Estimates from a network trained on simulations for materials that may not exist.

When Ce on Na's site in NaSmSe2 (space group R-3m) (in the growth that favours it most) is calculated with ML-r²SCAN+rVV10 with HSE06 band edges (remark: further charges may be stable), the ΔHf (EF = E_VBM + Eg/2) is -1.04 eV.